Estimates for ideal, clean interfaces

Task: estimate the surrogate r2SCAN+rVV10 result for Pm-3m SrMg(100) on Pnnm CaCl2(100) (remark: this method failed a lab check: work of separation).
Answer: work of separation per unit area 0.4 J m⁻²

Q: What does surrogate r2SCAN+rVV10 give for hexagonal Y5Ge3(10-10)/orthorhombic YF3(010) (remark: this method failed a lab check: work of separation)?
A: The work of separation per unit area is 1.2 J m⁻².

Task: estimate the surrogate r2SCAN+rVV10 result for orthorhombic Ti3B4(001)/H-phase Ti2AlN(10-10).
Answer: work of separation per unit area 2.6 J m⁻²

Q: What does surrogate r2SCAN+rVV10 give for monoclinic SrNb2O6(010)/tetragonal CuGaS2(110)?
A: The work of separation per unit area is 0.5 J m⁻².

Q: What does surrogate r2SCAN+rVV10 give for TaN(10-11) [P-62m]/orthorhombic ZnGeN2(010) (remark: this method failed a lab check: work of separation)?
A: The work of separation per unit area is 2.5 J m⁻².

Q: What does surrogate r2SCAN+rVV10 give for cubic InP(111)B/rhombohedral Fe2O3(0001)?
A: The work of separation per unit area is 1.5 J m⁻².

Q: What does surrogate r2SCAN+rVV10 give for tetragonal MnGa(001)/PuBr3-type DyCl3(001) (remark: this method failed a lab check: work of separation)?
A: The work of separation per unit area is 0.8 J m⁻².

Q: What does surrogate r2SCAN+rVV10 give for tetragonal NbP(101)/orthorhombic Ti3B4(001)?
A: The work of separation per unit area is 3.8 J m⁻².

Q: What does surrogate r2SCAN+rVV10 give for P213 PdGa(110) on Fd-3m Ti2C(110)?
A: The work of separation per unit area is 3.9 J m⁻².

Q: What does surrogate r2SCAN+rVV10 give for Fm-3m Xe(111) on R-3m GeSb2Te4(0001)?
A: The work of separation per unit area is 0.2 J m⁻².

Q: What does surrogate r2SCAN+rVV10 give for CuAu-I-type MnPt(110)/tetragonal Th2N2Te(103) (remark: this method failed a lab check: work of separation)?
A: The work of separation per unit area is 1.8 J m⁻².

Q: What does surrogate r2SCAN+rVV10 give for V-ended V3Si(001) (A15 type) with a Ba(110) overlayer (remark: this method has passed no lab check, and failed one on pairs that react)?
A: The interface separation energy is 1.8 J m⁻².

Q: What does surrogate r2SCAN+rVV10 give for tetragonal Hf2Ge(112)/monoclinic HfSe3(001) (remark: this method failed a lab check: work of separation)?
A: The work of separation per unit area is 1.8 J m⁻².

Task: estimate the surrogate r2SCAN+rVV10 result for tetragonal SrHCl(001)/layered LiNbO2(0001).
Answer: work of separation per unit area 0.3 J m⁻²

Q: What does surrogate r2SCAN+rVV10 give for MgB2(10−11) (aluminium diboride type) with a TiN(001) overlayer (remark: this method has passed no lab check, and failed one on pairs that react)?
A: The interface separation energy is 2 J m⁻².

Q: What does surrogate r2SCAN+rVV10 give for tetragonal CoPt(100)/orthorhombic CoB(210)?
A: The work of separation per unit area is 4.2 J m⁻².

Task: estimate the surrogate r2SCAN+rVV10 result for D8m W5Si3(110)/C15 PrPt2(110).
Answer: work of separation per unit area 3.7 J m⁻²

Task: estimate the surrogate r2SCAN+rVV10 result for cubic NiAl(110)/tetragonal Ga2AsP(100) [zincblende (110)] (remark: this method failed a lab check: work of separation).
Answer: work of separation per unit area 1.5 J m⁻²

Task: estimate the surrogate r2SCAN+rVV10 result for tetragonal AlInAs2(001) [zincblende (100)]/cubic ScNiSb(110).
Answer: work of separation per unit area 1.1 J m⁻²

Task: estimate the surrogate r2SCAN+rVV10 result for hexagonal AlB2(0001)/SiC(110) [F-43m] (remark: this method failed a lab check: work of separation).
Answer: work of separation per unit area 2.9 J m⁻²

Q: What does surrogate r2SCAN+rVV10 give for monoclinic TaTe2(20-1)/trigonal Ge2Sb2Te5(0001) (remark: this method failed a lab check: work of separation)?
A: The work of separation per unit area is 0.3 J m⁻².

Task: estimate the surrogate r2SCAN+rVV10 result for Cmcm YGe(010) on P63/mmc Be(10-11).
Answer: work of separation per unit area 2.3 J m⁻²

Q: What does surrogate r2SCAN+rVV10 give for hexagonal WN(10-10)/orthorhombic YGe3(010)?
A: The work of separation per unit area is 2.6 J m⁻².

Task: estimate the surrogate r2SCAN+rVV10 result for hexagonal C(0001)/CrB-type TaB(010).
Answer: work of separation per unit area 1.7 J m⁻²